GaCu₂La₂ in P4/mbm by ML-r2SCAN meta-GGA -> universal elastic anisotropy index 0.75
BeMg₂O₄ in I4₁/a by ML-r2SCAN meta-GGA -> hole density-of-states effective mass 7.7 m₀
CH₁₀GaN₃ in I4₁/amd by ML-r²SCAN+rVV10 shifted to the HSE06 gap -> direct optical absorption onset E_onset at 10 μm⁻¹ 6.32 eV
Nb₃Eu₂O₁₀ in Cm by ML-r2SCAN meta-GGA -> density of states at the Fermi level 0.79 per eV per atom
Rh₃Cu₂ScTh₂₄C₂ in R3m by ML-r2SCAN meta-GGA -> intensity reflection coefficient at 650 nm 70.4 %
BaGeO₃ (barium germanate) in P2₁/c, (100) slab by ML-r2SCAN meta-GGA -> estimated Eg(surface) 3.99 eV
MnVSe3F in C2/m by ML-r2SCAN meta-GGA -> second-order elastic constant C33 79 GPa
CeMgS₄ in P2/m by ML-r2SCAN meta-GGA -> second-order elastic constant C11 86 GPa
PbSnF₄ (lead tin fluoride) in P4/nmm by ML-HSE06 hybrid DFT -> reflectivity below the band gap 0.089
C₅H₇N₃O₂Re in P2₁/c by ML-r²SCAN+rVV10 -> electron DOS effective mass 9.1 m₀
Au₃Pt₂Pd₆ in P1̄ by ML-r2SCAN meta-GGA -> absorptive part of the interband relative permittivity at 5 eV 4.85
In₂CsS₃ in Cmcm by ML-r²SCAN+rVV10 -> second-order elastic constant C66 9.6 GPa